# Surrogate-model predictions for materials that may not exist

## Sc<sub>3</sub>Nb<sub>2</sub>Bi<sub>3</sub> (P6<sub>3</sub>/mcm)
ML-r2SCAN+rVV10 results
estimated VBM–CBM gap: 0.0 eV

## Sr9As4S15 (R3m)
ML-r2SCAN+rVV10 results
estimated VBM–CBM gap: 2.2 eV

## Mg<sub>4</sub>Co<sub>2</sub>PtRhO<sub>12</sub> (Imm2)
ML-r2SCAN results
estimated VBM–CBM gap: 0.0 eV

## PtPd<sub>7</sub> (Fm-3m)
ML-r2SCAN results
estimated VBM–CBM gap: 0.0 eV